Sb3P4S2 (P21/c) | ML-r2SCAN+rVV10 | formation energy -0.05 eV per atom
Y<sub>2</sub>PdGa (P4/n) | ML-r²SCAN | shear modulus 24.8 GPa
orthorhombic GaAsS3 (Pnma), temperature: 300 K | ML-r2SCAN+rVV10 | isotopically pure lattice thermal conductivity 2.25 W/(m K)
KNbO3/CaTiO3 on SrGeO3(001) | an ML model of a dielectric-dependent hybrid + spin-orbit coupling (remark: this method failed a lab check) | electron barrier from the first layer into the second 1.01 eV
MgTl2V2Cr8S17 (P-1) | ML-r²SCAN | electron effective mass 6.9 electron masses
Mg<sub>32</sub>V<sub>7</sub>MoO<sub>40</sub> (P4/m) | ML-r2SCAN+U (remark: without LO-TO splitting) | highest zone-center phonon 651 cm⁻¹
La<sub>7</sub>Rh<sub>3</sub> (P6<sub>3</sub>mc) | ML-r²SCAN | bulk modulus 44.2 GPa
junction between Si<sub>0.125</sub>Ge<sub>0.875</sub> and ZnS<sub>0.0625</sub>Se<sub>0.9375</sub>, pseudomorphic on Ge(110) | ML-HSE06 + spin-orbit coupling (remark: this method failed a lab check) | hole barrier from the first layer into the second 1.53 eV